These calculated values have been blurred a little, so none is exact

According to approximate HSE06, Cd on Ga's site next to a vacancy of Ga in wurtzite GaN (P63mc) (remark: Cd_Ga–v_Ga(+2) can rearrange into a lower defect; the host may rearrange around Cd_Ga–v_Ga(+2); Cd_Ga–v_Ga(+1) can rearrange into a lower defect; the host may rearrange around Cd_Ga–v_Ga(+1); Cd_Ga–v_Ga can rearrange into a lower defect) has a transition level for +2/+1 relative to the VBM of 0.03 eV.

At the approximate HSE06 level, a Si_Ga substitution next to an In vacancy in In0.5Ga0.5As, with In and Ga in alternate (001) planes (the real alloy is mostly random) (remark: Si_Ga–v_In(-1) can rearrange into a lower defect; Si_Ga–v_In(-2) can rearrange into a lower defect; Si_Ga–v_In can rearrange into a lower defect) shows a ε(-1/-2) referenced to the valence band edge of -0.15 eV.

At the approximate HSE06 level, the Hf_Al-Zr_Al pair in wurtzite AlN (remark: at or just beyond a band edge in HSE06) shows a ε(-1/-2) referenced to the valence band edge of 5.39 eV.

At the approximate HSE06 level, a nearest-neighbor pair of an O atom at an interstitial site and Si at a C site in 4H-SiC (P63mc) shows a +2/0 level relative to the VBM of 1.41 eV.

According to approximate HSE06, a vacancy of Hf next to interstitial H in HfO2 (Pca21) has a -1/-3 ionization level above the VBM of 1.86 eV.

According to approximate HSE06, the Si_Ga-Zn_Ga complex in monoclinic Ga2O3 has a +1/0 thermodynamic level (from VBM) of 0.76 eV.

According to approximate HSE06, Ca on Al's site next to a vacancy of Al in alpha-Al2O3 (R-3c) (remark: Ca_Al–v_Al(-1) can rearrange into a lower defect; Ca_Al–v_Al can rearrange into a lower defect) has a -1/-2 level relative to the VBM of 1.79 eV.

At the approximate HSE06 level, Li in place of one Zn atom next to W on the In site in InGaZnO4 (P2/m) (an ordered alloy) shows an energy of the +1/0 transition above the valence band top of 2.79 eV.

According to approximate HSE06, the Ga_Hf-Ti_Hf complex in HfZrO4 (Pc) (an ordered alloy) (remark: some electrons of Ga_Hf–Ti_Hf(-4) may be the host's own; the host may rearrange around Ga_Hf–Ti_Hf(-4)) has a -3/-4 ionization level above the VBM of 5.52 eV.

At the approximate HSE06 level, an oxygen atom at an interstitial site in cubic Y2O3 (Ia-3) shows a thermodynamic +2/+1 level above the valence band of 0.72 eV.

According to approximate HSE06, Mg on Zr's site next to Nb on Zr's site in monoclinic ZrO2 (remark: the host may rearrange around Mg_Zr–Nb_Zr(+2); the host may rearrange around Mg_Zr–Nb_Zr(+1)) has a transition level above valence band (+2/+1) of -0.14 eV.

At the approximate HSE06 level, a complex of substitutional Na on the Sn sublattice and a vacancy on the O site in α-SnO (P4/nmm) (remark: at or just beyond a band edge in HSE06) shows a +1/-1 charge-state transition energy above the VBM of 1.16 eV.

According to approximate HSE06, the nearest-neighbour pair of one Al atom in place of a host Zn atom and the Al-on-Zn substitution in ZnTe (F-43m) has a +2/0 level, VBM-referenced of 2.28 eV.

According to approximate HSE06, boron on the silicon site paired with a fluorine atom at an interstitial site in SiGe, ordered as zinc blende (the real alloy is random) (remark: B_Si–F_i(0) can rearrange into a lower defect; B_Si–F_i can rearrange into a lower defect) has a transition level for 0/-2 relative to the VBM of 1.34 eV.

According to approximate HSE06, Ge on C's site next to N on C's site in C (Fd-3m) has a thermodynamic 0/-1 level above the valence band of 4.6 eV.

According to approximate HSE06, B occupying one Si site adjacent to the B_Si substitutional defect in beta-Si3N4 (P63/m) has a -1/-2 ionization level above the VBM of 2.29 eV.